These calculated values have been blurred a little, so none is exact

| Formula | Symmetry | System | Functional | Remark | Result |
|---|---|---|---|---|---|
| monoclinic ZrO2 | - | Mg on Zr's site | approximate HSE06 | - | 0/-2 ionization level above the VBM 1.58 eV |
| o-HfO2 | Pca21 | one Si atom in place of a host Hf atom in the first coordination shell of Ta at a site normally held by Hf | approximate HSE06 | - | -1/-2 level relative to the VBM 5.1 eV |
| alpha-GaN | - | P on N's site next to a vacancy of N | approximate HSE06 | - | thermodynamic +1/0 level above the valence band 2.95 eV |
| Hf0.5Zr0.5O2 in hafnia's polar orthorhombic form, with Hf and Zr in alternate (001) planes | - | Sr substituting for Hf next to Ta at a Hf site | approximate HSE06 | some electrons of Sr_Hf–Ta_Hf(-5) may be the host's own; Sr_Hf–Ta_Hf(-5) may not be converged; Sr_Hf–Ta_Hf(-6) can rearrange into a lower defect; some electrons of Sr_Hf–Ta_Hf(-6) may be the host's own; Sr_Hf–Ta_Hf(-6) may not be converged | transition level above valence band (-5/-6) 4.89 eV |
| wurtzite AlN | P63mc | complex of one Ge atom in place of a host Al atom and a single N vacancy at nearest-neighbour separation | approximate HSE06 | - | (+2/+1) level measured from the valence band maximum 3.09 eV |
| cubic BN | - | Mg_B-V_B complex | approximate HSE06 | Mg_B–v_B can rearrange into a lower defect | -2/-3 thermodynamic level (from VBM) 2.58 eV |